Machine-learning estimates, not calculations

Compound & Symmetry & System & Theory & Result \\
\hline
litharge-type SnO & - & N-on-O substitution in the first coordination shell of Si on the Sn sublattice & surrogate HSE06 & complex binding energy with E_F at the valence band's top 0.49 eV \\
GaN & P63mc & vacancy-mediated W diffusion, wurtzite, on Ga's site, paired with a vacancy of Ga, charge -2 & estimated HSE06 & long-range migration barrier 3.03 eV \\
hexagonal La2O3 & - & O-site As with an adjacent O vacancy carrying total charge -1 & ML-r2SCAN & migration barrier 2.06 eV \\
sapphire (Al2O3) & - & Hf on Al's site next to Nb on Al's site & surrogate HSE06 & equilibrium binding energy at the valence band's top -0.75 eV \\
cubic BN & - & nearest-neighbour pair of Ge at a site normally held by B and La on the B sublattice & estimated HSE06 & binding energy (positive if they attract) (between neutral defects) 0.24 eV \\
3C-SiC & - & Zn at a site normally held by C immediately neighbouring Cr occupying one C site & estimated HSE06 & complex binding energy for total charge 0 1.79 eV \\
zinc-blende GaP & - & S_P-Zr_Ga complex & estimated HSE06 & binding energy (positive if they attract) (S_P(+1) + Zr_Ga(0) → S_P–Zr_Ga(+1)) 0.32 eV \\
GeO2 & P42/mnm & C_O + V_O complex carrying total charge -2, rutile & ML-HSE06 & migration barrier 3.61 eV \\